Estimates, from a fitted model

// TbZn2Ga [Fm-3m]: ML-estimated unit-cell parameter a is 6.171 Å
// ScFeCuSi2 [I4/mmm, tetragonal]: ML-estimated unit-cell parameter a is 4.105 Å
// ScPtSbO [P4/nmm]: ML-estimated unit-cell parameter a is 3.519 Å
// CsZn5P2ClO10 [P-3, trigonal]: ML-estimated unit-cell parameter a is 8.11 Å
// ScCrClO4 [P4/nmm, tetragonal]: ML-estimated unit-cell parameter a is 8.42 Å